## BaCo2N2 (I4/mmm), (112) surface
ML-r2SCAN meta-GGA results
surface energy: 0.80 J/m²

## Hf$_2$(BO$_4$)(PO$_4$) (I$\bar{4}$m2, tetragonal)
ML-r2SCAN meta-GGA results
energy of formation: -3.15 eV per atom

## a-NbYO$_4$/4H-SiC interface
ML-r2SCAN with hybrid band edges results
remark: a learned potential made the glass; this method failed a lab check
electron barrier: -0.28 eV

## Al$_{0.0625}$Ga$_{0.9375}$As$_{0.375}$P$_{0.625}$/Al$_{0.25}$Ga$_{0.75}$As$_{0.5}$Sb$_{0.5}$ heterostructure, coherently strained to (001)-oriented GaAs
ML-HSE06 with spin–orbit coupling results
remark: this method failed a lab check
hole barrier from the first layer into the second: -0.74 eV